Every entry in this file is a machine-learned estimate of what the listed functional would return, not a calculated or measured result. Some random noise has been added.

In ML-estimated r2SCAN+rVV10, the relaxed adhesion energy (work per area to split the interface, minimized over which surface keeps the impurity) associated with the Ag(111)/MoO2(010) (tugarinovite structure) interface after the addition of 8.4 S atoms per square nanometre (remark: this method has passed no lab check, and failed one on pairs that react) is 0.7 J/m2.
For rutile GeO2 with a vacant O site sitting right next to the Sc_i defect (remark: all defects neutral), we find the ML-estimated HSE06 pair binding energy to be 1.0 eV.
At the ML-estimated r2SCAN level, the minimum segregation energy (interface minus semiconductor interior, at the most favourable site) for one Mn atom in an interstitial position at the interface of Si(111) with an overlayer of Mo3Si (remark: an idealized interface) is -1.3 eV.
The ML-estimated r2SCAN segregation energy (final minus initial energy as the dopant leaves the semiconductor interior for the best interface site) for the Zr interstitial at the IrO2/Si(110) interface (remark: an idealized interface) is -3.88 eV.
The table lists the ML-estimated HSE06 pairwise binding energy for one W atom in place of a host In atom as a nearest neighbour of Sb at a site normally held by O in bixbyite In2O3 (remark: all defects neutral) as -0.90 eV.
For the Ir(111)/ZnAl2O4(001) (spinel structure) interface with an amount of C equivalent to 0.86 ML (remark: not checked against measurements), the ML-estimated r2SCAN interfacial work of separation is 0.91 J/m2.
Based on ML-estimated HSE06, the binding energy (separated minus paired, all defects neutral) for a defect pair in silicon with an interstitial Al atom next to Bi on a host lattice site is estimated at about 0.05 eV.
In this work, the separation energy per unit area (after relaxation, impurity kept on the side that minimizes the energy) for the Al(111)/Ti-ended Mn5Si3-type Ti5Si3(0001) boundary decorated with an amount of F equivalent to 0.57 ML (remark: not checked against measurements) at the ML-estimated r2SCAN level is 0.70 J/m².
At the ML-estimated HSE06 level, the defect-defect binding energy for the 1NN complex of an interstitial Pt atom with Zr occupying one Si site in SiGe (remark: all defects neutral) is 1.84 eV.
For Se occupying one Ge site with substitutional H on the Ge site as its nearest neighbour in SiGe, the pair binding energy (neutral charge states, negative if unbound) expected from ML-estimated HSE06 is about 1.9 eV.
If ML-estimated r2SCAN is used for substitutional Mg on the Si site in the interfacial region of V3Pd (relaxed from COD 1523039)/Si(110) (remark: an idealized interface), the resulting segregation energy (minimum dopant energy over interface sites minus its energy within the semiconductor) is about -2.96 eV.
For a complex of one C atom in place of a host S atom and one Ti atom in an interstitial position at nearest-neighbour separation in zinc-blende ZnS (remark: all defects neutral), ML-estimated HSE06 gives the pairwise binding energy as about 5.6 eV.
In ML-estimated r2SCAN, the relaxed film-substrate work of separation associated with K(110) on molybdenum disilicide-type WSi2(001) with 12.2 atoms/nm² of N trapped beneath the film (remark: not checked against measurements) is 1.05 J/m².
The ML-estimated r2SCAN functional places the interface segregation energy (lowest-energy interface site minus semiconductor bulk site) for Sn on the Si sublattice at the boundary between Si(110) and a film of Pt2Si (ThH2 type) (remark: an idealized interface) at about -1.1 eV.
The defect-pair binding energy (all species neutral, positive for attraction) obtained with ML-estimated HSE06 for the Al_i defect next to an extra Zr atom between lattice sites in litharge-type SnO is -0.78 eV.
Modelling Te occupying one Si site at the interface between Nb and Si(110) (remark: an idealized interface) with ML-estimated r2SCAN, one finds that the bulk-to-interface transfer energy (dopant energy at the best interface site minus that in the semiconductor) is -1.8 eV.
The ML-estimated HSE06 number for the pair binding energy of the Ag interstitial immediately neighbouring Ag at an interstitial site in SiGe (F-43m) (remark: all defects neutral) is about 1.15 eV.
